Surrogate-model predictions for real and hypothetical materials.

Task: estimate the ML-r2SCAN+rVV10 with HSE06 band edges result for the orthorhombic barium germanate (001)/orthorhombic ScAlN2(010) [wurtzite (10-10)] heterojunction.
Answer: valence offset (film less substrate) -3.0 eV

Task: estimate the ML-r2SCAN+rVV10 with HSE06 band edges result for Pnma LaAsTe(100) on Aea2 Si2CN4(100).
Answer: valence offset (film less substrate) 2.9 eV

Task: estimate the ML-r2SCAN+rVV10 with HSE06 band edges result for the rhombohedral ferric oxide (01-12)/tetragonal silver indium selenide (101) heterojunction.
Answer: valence offset (film less substrate) -1.4 eV

Q: What does ML-r2SCAN+rVV10 with HSE06 band edges give for Pbam Ca2SnO4(101) on P-3m1 Sm2O2Se(01-11) (remark: 4f levels left out)?
A: The valence offset (film less substrate) is -2.1 eV.

Task: estimate the ML-r2SCAN+rVV10 with HSE06 band edges result for P-3m1 Nd2O2S(0001) on F-43m AgI(110), fit 2 (remark: 4f levels left out).
Answer: valence offset (film less substrate) -0.4 eV

Q: What does ML-r2SCAN+rVV10 with HSE06 band edges give for the orthorhombic Cu2HgSiS4(010)/orthorhombic zirconia(100) heterojunction?
A: The valence offset (film less substrate) is 2.6 eV.

Task: estimate the ML-r2SCAN+rVV10 with HSE06 band edges result for Fm-3m MgO(100) on Pm-3m Na3OCl(100), fit 3.
Answer: valence offset (film less substrate) -0.3 eV

Q: What does ML-r2SCAN+rVV10 with HSE06 band edges give for the monoclinic hexaindium heptasulfide (001)/hexagonal beryllium oxide (10-10) heterojunction?
A: The valence offset (film less substrate) is 3.2 eV.

Task: estimate the ML-r2SCAN+rVV10 with HSE06 band edges result for P63/mmc MoTe2(0001) on R-3 CaSnO3(01-12).
Answer: valence offset (film less substrate) 1.9 eV

Task: estimate the ML-r2SCAN+rVV10 with HSE06 band edges result for the cubic silver bromide (100)/rhombohedral RbTmS2(0001) heterojunction (remark: 4f levels left out).
Answer: valence offset (film less substrate) -1.8 eV

Task: estimate the ML-r2SCAN+rVV10 with HSE06 band edges result for the tetragonal cadmium tin arsenide (101)/tetragonal Ca4Bi2O(001) heterojunction.
Answer: valence offset (film less substrate) -0.5 eV

Task: estimate the ML-r2SCAN+rVV10 with HSE06 band edges result for the cubic calcium selenide (100)/rhombohedral NaTmS2(0001) heterojunction (remark: 4f levels left out).
Answer: valence offset (film less substrate) -0.2 eV